Estimated by a model fitted to DFT

compound & functional & remark & interface separation energy [J/m2] \\
\hline
tetragonal WSi$_2$(001)/cubic CoGa(110) & ML-estimated r2SCAN+rVV10 & - & 3.25 \\
hexagonal Zr(10$\bar{1}$0)/tetragonal PdHg(110) & ML-estimated r2SCAN+rVV10 & - & 3.16 \\
hexagonal NiSb(10$\bar{1}$0)/hexagonal Ti(10$\bar{1}$1) & ML-estimated r2SCAN+rVV10 & - & 3.2 \\
cubic FeCo(110)/body-centered tetragonal In(101) & ML-estimated r2SCAN+rVV10 & - & 2.49 \\
rhombohedral Ge$_4$As$_2$Te$_7$(0001)/β-Mg$_2$Si(111) & ML-estimated r2SCAN+rVV10 & - & 0.47 \\
kagome CoSn(0001)/cubic GaSb(100) & ML-estimated r2SCAN+rVV10 & this method failed a lab check: work of separation & 2.47 \\
cubic TbHg(110)/hexagonal BaAg$_5$(11$\bar{2}$1) & ML-estimated r2SCAN+rVV10 & - & 1.8 \\
tetragonal TiAl(001)/orthorhombic PtSi(011) & ML-estimated r2SCAN+rVV10 & - & 3.83 \\